Formula & Method & Remark & Electron barrier from the first layer into the second [eV] \\
\hline
AlxGa1−xAs (x = 0.75)–GaAs1−xPx (x = 0.1875) heterointerface on GaAs(001) & ML-HSE06 + SOC & this method failed a lab check & -0.12 \\